{"compound": "amorphous arsenic-tellurium-selenium (19 at.% As, 32 at.% Te and 49 at.% Se)", "method": "ML-r²SCAN+D3", "remark": "a learned potential made the glass", "formation energy [eV/atom]": 0.04}
{"compound": "amorphous Ge21Sb12S67", "method": "ML-r²SCAN+D3", "remark": "a learned potential made the glass", "formation energy [eV/atom]": -0.24}
{"compound": "amorphous Si26.3Al9.4La3.5O38.3N22.5", "method": "ML-r2SCAN", "remark": "a learned potential made the glass", "formation energy [eV/atom]": -2.28}
{"compound": "amorphous Si24.8Al11.3Y1.5O50N12.5", "method": "ML-r2SCAN", "remark": "a learned potential made the glass", "formation energy [eV/atom]": -2.57}
{"compound": "amorphous germanium-silicon-selenium (16 at.% Ge, 17 at.% Si and 67 at.% Se)", "method": "ML-r²SCAN+D3", "remark": "a learned potential made the glass", "formation energy [eV/atom]": -0.28}
{"compound": "amorphous Al68Fe32 oxide", "method": "ML-r2SCAN", "remark": "a learned potential made the glass", "formation energy [eV/atom]": -2.84}
{"compound": "amorphous Ge30.6Mg4.2O65.3", "method": "ML-r2SCAN", "remark": "a learned potential made the glass", "formation energy [eV/atom]": -2.17}
{"compound": "amorphous Y18.5Si10.8Ti9.2O49.2N12.3", "method": "ML-r2SCAN", "remark": "a learned potential made the glass", "formation energy [eV/atom]": -2.98}